Surrogate-model predictions

Formula  Functional  Remark  Work of separation [J/m²]
monoclinic Gd3BiO3(001)/trigonal MgBr2(0001) interface  ML-r2SCAN+rVV10  -  0.38
cubic LaMg(111)/rhombohedral Al2O3(0001) interface  ML-r2SCAN+rVV10  this method failed a lab check: work of separation  2.12
Pt(111) on LaInO3(100) (orthorhombic perovskite structure)  ML-r2SCAN+rVV10  this method failed a lab check: a work of adhesion's change between two substrates  1.76
orthorhombic VB(001)/orthorhombic Nb2C(100) interface  ML-r2SCAN+rVV10  -  3.91
cubic Nb3Al2C(110)/AlB2-type YbSi2(11-20) interface  ML-r2SCAN+rVV10  -  2.65
trigonal Co2AlSi2(01-11)/cubic TaIr3(100) interface  ML-r2SCAN+rVV10  -  5.34
tetragonal NbRu(101)/rhombohedral Y2C(0001) interface  ML-r2SCAN+rVV10  -  3
monoclinic PbTi3O7(100)/orthorhombic GeSe(001) interface  ML-r2SCAN+rVV10  -  0.62
orthorhombic AgCuS(001)/rhombohedral Ba2NF(01-12) interface  ML-r2SCAN+rVV10  -  0.96
hexagonal YSi2(10-10)/hexagonal NbN(10-11) interface  ML-r2SCAN+rVV10  -  3.08
tetragonal MnIr(110)/hexagonal YCuO2(10-10) interface  ML-r2SCAN+rVV10  this method failed a lab check: work of separation  2
hexagonal MoP(10-10)/orthorhombic Ca2SnO4(101) interface  ML-r2SCAN+rVV10  this method failed a lab check: work of separation  1.1
anticotunnite Cs2S(001)/tetragonal AgGaSe2(110) interface  ML-r2SCAN+rVV10  -  0.43
monoclinic LaTaO4(100)/hexagonal ZnO(11-20) interface  ML-r2SCAN+rVV10  -  1.05
trigonal BaMg2Sb2(0001)/cubic ZrO2(111) interface  ML-r2SCAN+rVV10  -  0.79
face-centered cubic Al(111)/L12 ThRh3(111) interface  ML-r2SCAN+rVV10  -  4.11
cubic Ca(100)/B1 LiF(100) interface  ML-r2SCAN+rVV10  this method failed a lab check: work of separation  0.39
hexagonal WC(10-10)/cubic CoGa(111) interface  ML-r2SCAN+rVV10  -  4.8
hexagonal CdS(0001)A/tetragonal K2PdCl4(100) interface  ML-r2SCAN+rVV10  -  0.25
Ca(111) on HfO2(−111) (baddeleyite structure)  ML-r2SCAN+rVV10  this method failed a lab check: a work of adhesion's change between two substrates  1.31
R-3m Y2C(0001) on Pm-3m TmMg(110)  ML-r2SCAN+rVV10  -  1.93
Pt3Sn(111)/rock salt-structured KBr(110) interface  ML-r2SCAN+rVV10  this method failed a lab check: a work of adhesion's change between two substrates  0.55
orthorhombic CdP2(110)/orthorhombic RuP2(001) interface  ML-r2SCAN+rVV10  -  1.9
hexagonal YB2(10-10)/tetragonal GeO2(110) interface  ML-r2SCAN+rVV10  this method failed a lab check: work of separation  2.48